Estimated by a model fitted to DFT

## monoclinic HfO2 (space group P21/c), B on Hf's site next to a vacancy of O
surrogate HSE06 results
remark: shallow levels aren't counted
(0/1−) thermodynamic transition level below the conduction band edge: 1.3 eV